Estimates for ideal, clean interfaces

Crystal; Functional; Remark; Work of separation [J/m^2]
monoclinic MoO2(100)/trigonal GeO2(10-10) junction; ML-predicted r2SCAN+rVV10; this method failed a lab check: work of separation; 3.43
P4/mbm Mo3B2(100) on Fm-3m SnF3(100); ML-predicted r2SCAN+rVV10; this method failed a lab check: work of separation; 2.58
Nb3Se4(10-10)/YZn(110) junction; ML-predicted r2SCAN+rVV10; -; 2.02
hexagonal NbN(10-10)/ThP(100) junction; ML-predicted r2SCAN+rVV10; -; 1.86
CaZn2P2(0001)/ZnSe(111)A junction; ML-predicted r2SCAN+rVV10; -; 0.86
F-43m AgI(110) on P-43m Cu3TaSe4(110); ML-predicted r2SCAN+rVV10; -; 0.53
LaCuOS(001)/Na2O(111) junction; ML-predicted r2SCAN+rVV10; -; 1.19
C49-type HfSi2(101)/Au(001) interface; ML-predicted r2SCAN+rVV10; this method has passed no lab check, and failed one on pairs that react; 2.59
LaTe(100)/Ti2GaC(0001) junction; ML-predicted r2SCAN+rVV10; -; 2.02
CoSi2(110)/TaRu(101) junction; ML-predicted r2SCAN+rVV10; -; 4.7
zircon-type HfSiO4(101)/Mg(0001) interface; ML-predicted r2SCAN+rVV10; this method failed a lab check: a work of adhesion's change between two substrates; 1.31
PtCoO2(11-20)/RbNdS2(10-14) junction; ML-predicted r2SCAN+rVV10; this method failed a lab check: work of separation; 1.24
Ca(100)/ThN(100) junction; ML-predicted r2SCAN+rVV10; -; 1.08
Ag(100)/TaAs(103) junction; ML-predicted r2SCAN+rVV10; -; 1.62
scheelite-type CaWO4(112)/Au(001) interface; ML-predicted r2SCAN+rVV10; this method failed a lab check: a work of adhesion's change between two substrates; 0.63
Fm-3m VH2(111) on I41/amd Sn(101); ML-predicted r2SCAN+rVV10; -; 1.04
Ni2Si(100)/CaF2(110) junction; ML-predicted r2SCAN+rVV10; this method failed a lab check: work of separation; 0.83
β-YF3-type YF3(010)/Pt(001) interface; ML-predicted r2SCAN+rVV10; this method failed a lab check: a work of adhesion's change between two substrates; 0.45
Pm-3m TmTl(111) on P-31m Ta2N(0001); ML-predicted r2SCAN+rVV10; -; 3.27
YAg(110)/Fe3O4(110) junction; ML-predicted r2SCAN+rVV10; -; 2.44
Nb21S8(110)/FePd(001) junction; ML-predicted r2SCAN+rVV10; -; 4.75
Ti2O3(11-20)/YSi(010) junction; ML-predicted r2SCAN+rVV10; -; 1.48
Rh2S3(100)/SnF3(100) junction; ML-predicted r2SCAN+rVV10; -; 0.51
Sn(100)/LaCuOS(001) junction; ML-predicted r2SCAN+rVV10; this method failed a lab check: work of separation; 1.34